Machine-learning estimates, not calculations

| Compound | Case | Functional | Remark | Transition level below conduction band (+4/+3) [eV] |
|---|---|---|---|---|
| zinc oxide | Cr_{i}–Cr_{i} complex | ML-HSE06 hybrid DFT | shallow levels aren't counted | 1.83 |